{"formula": "Hf4NiBi2", "sg": "#140", "case": "(110) surface", "xc": "ML-RPBE", "adsorption energy of O by RPBE [eV]": -2.78}
{"formula": "Y2Fe9Co8", "sg": "#166", "case": "(21-31) surface", "xc": "ML-RPBE", "adsorption energy of O by RPBE [eV]": -1.47}
{"formula": "RhPt2", "sg": "I4/mmm", "case": "(100) surface", "xc": "ML-RPBE", "adsorption energy of O by RPBE [eV]": 0.93}
{"formula": "K2Al12Zn14O33", "sg": "#217", "case": "(110) surface", "xc": "an ML model of the study of adsorption in HSE06 (starting from r2SCAN's structures)", "adsorption energy of H by HSE06 [eV]": -0.32}
{"formula": "MoZr2C3", "sg": "#164", "case": "(10-12) surface", "xc": "ML-BEEF-vdW, on RPBE's structures", "adsorption energy of H by BEEF-vdW [eV]": -0.27}
{"formula": "Y6P2TeSe3", "sg": "C2/m", "case": "(31-2) surface", "xc": "an ML model of the study of adsorption in HSE06+D4 (starting from r2SCAN+rVV10's structures)", "adsorption energy of O by HSE06+D4 [eV]": -1.21}
{"formula": "CuCd2ZnTe4", "sg": "I-4", "case": "(110) surface", "xc": "ML-RPBE", "adsorption energy of OH by RPBE [eV]": 0.72}
{"formula": "Ba4N12Te", "sg": "#148", "case": "(10-11) surface", "xc": "an ML model of the study of adsorption in HSE06 (starting from r2SCAN's structures)", "adsorption energy of S by HSE06 [eV]": -0.08}